Surrogate-model predictions

formula  method  remark  work of separation W_sep [J m⁻²]
film of tetragonal AlInAs₂(112) [zincblende (110)] on orthorhombic Sc₂Te₃(001)  ML-estimated r2SCAN+rVV10  -  1
P4/mmm TiAlN2(110) [rock salt (100)] on Fm-3m La(100)  ML-estimated r2SCAN+rVV10  -  1.61
film of monoclinic Ni₃Sn₄(001) on cubic SrTl(100)  ML-estimated r2SCAN+rVV10  -  1.72
film of orthorhombic NiGe(001) on cubic Mo₃Ge(100)  ML-estimated r2SCAN+rVV10  -  3.49
interface between Tl(0001) and C54-structured TiSi₂(010)  ML-estimated r2SCAN+rVV10  this method has passed no lab check, and failed one on pairs that react  1.23
film of rhombohedral Zr₃O(101̄1) on tetragonal ZnGa₂Se₄(100)  ML-estimated r2SCAN+rVV10  this method failed a lab check: work of separation  2.22
film of tetragonal CoSn₂(100) on cubic TiRu(111)  ML-estimated r2SCAN+rVV10  -  3.72
Pnma Co2Si(001) on P3121 AlPO4(10-10)  ML-estimated r2SCAN+rVV10  this method failed a lab check: work of separation  0.87
Fm-3m Pd(111) on F-43m InSb(100)  ML-estimated r2SCAN+rVV10  this method failed a lab check: work of separation  2.45
interface between Li(110) and polar orthorhombic hafnia-structured ZrO₂(210)  ML-estimated r2SCAN+rVV10  this method failed a lab check: a work of adhesion's change between two substrates  1.5
film of hexagonal PtSn(101̄1) on tetragonal Sr₄As₂O(001)  ML-estimated r2SCAN+rVV10  this method failed a lab check: work of separation  1.55
Fd-3m LaMg2(100) on Fm-3m ErSb(100)  ML-estimated r2SCAN+rVV10  -  1.53
film of hexagonal Re(101̄0) on zircon-type TaBO₄(110)  ML-estimated r2SCAN+rVV10  this method failed a lab check: work of separation  2.09
P63/mmc V2GaC(10-10) on Immm V3B4(110)  ML-estimated r2SCAN+rVV10  -  2.42
film of cubic Ir(100) on bcc Li(100)  ML-estimated r2SCAN+rVV10  -  3.89
interface between Sb(0001) and rock salt-structured TaN(110)  ML-estimated r2SCAN+rVV10  this method has passed no lab check, and failed one on pairs that react  1.54
C2/c ZnSiO3(100) on R-3m CdCN2(01-12)  ML-estimated r2SCAN+rVV10  -  1.07
I-42d CuAlTe2(110) on Pm-3m CsPbBr3(110)  ML-estimated r2SCAN+rVV10  -  0.35
film of 1T'-MoTe₂(001) on trigonal BeF₂(011̄1)  ML-estimated r2SCAN+rVV10  this method failed a lab check: work of separation  0.23
film of tetragonal Ba₂ZrO₄(001) on cubic Li₃Sb(100)  ML-estimated r2SCAN+rVV10  -  1.1
film of orthorhombic FeAl₃Si₂(001) on hexagonal BaAg₅(101̄0)  ML-estimated r2SCAN+rVV10  -  2.37
film of cubic ScSb(100) on rock-salt TbAs(100)  ML-estimated r2SCAN+rVV10  -  1.42
film of L10 MnPt(101) on B2 PrMg(100)  ML-estimated r2SCAN+rVV10  -  2.84
film of cubic YP(100) on orthorhombic Sb₂S₃(100)  ML-estimated r2SCAN+rVV10  this method failed a lab check: work of separation  0.45
film of cubic TmMg(100) on MAX-phase Ti₂AlN(0001)  ML-estimated r2SCAN+rVV10  -  3.08
film of β′-TaRu(101) on rutile RuO₂(101)  ML-estimated r2SCAN+rVV10  -  4.4
film of bcc W(100) on tetragonal FeNi(001)  ML-estimated r2SCAN+rVV10  -  5.15
film of tetragonal Hf₃Ge(100) on cubic RuAl(110)  ML-estimated r2SCAN+rVV10  -  3.98
film of cubic LaCd(110) on TaN(101̄1) (P6̄2m)  ML-estimated r2SCAN+rVV10  -  2.79
film of orthorhombic Nb₃B₄(001) on cubic HfRu(110)  ML-estimated r2SCAN+rVV10  -  4.63
film of cubic CsCl(100) on cubic CsF(100)  ML-estimated r2SCAN+rVV10  -  0.28
film of tetragonal Hf₂Si(211) on bcc Li(110)  ML-estimated r2SCAN+rVV10  -  1.88